InxGa1−xN (x = 0.125)/In0.1875Al0.125Ga0.6875N interface (substrate: Al0.1875Ga0.8125N(0001)) by ML-HSE06 with spin–orbit coupling (remark: this method failed a lab check) => E_v(In0.125Ga0.875N) - E_v(In0.1875Al0.125Ga0.6875N) 0.03 eV